Approximate values from a learned model (not calculations):

Task: estimate the ML-r2SCAN result for AgB (Pm-3m).
Answer: reflectivity at 450 nm 45.4 %

Task: estimate the ML-r2SCAN result for YbNiAl2 (Cmcm).
Answer: reflectivity at 450 nm 51.3 %

Q: What does ML-r2SCAN give for Al2InZn9 (P4/mmm)?
A: The reflectivity at 450 nm is 80.4 %.

Task: estimate the ML-r2SCAN result for ordered Ti0.5Hf0.5SiAs (P4mm).
Answer: reflectivity at 450 nm 51.1 %

Task: estimate the ML-r2SCAN result for V2Ni12Mo4Rh (P3m1).
Answer: reflectivity at 450 nm 65.0 %

Q: What does ML-r2SCAN give for BaCu2As4 (Fddd)?
A: The reflectivity at 450 nm is 42.9 %.

Q: What does ML-r2SCAN give for IrCo3 (Pm-3m)?
A: The reflectivity at 450 nm is 61.5 %.

Q: What does ML-r2SCAN give for Bi4Au3Pd2 (C2/m)?
A: The reflectivity at 450 nm is 60.5 %.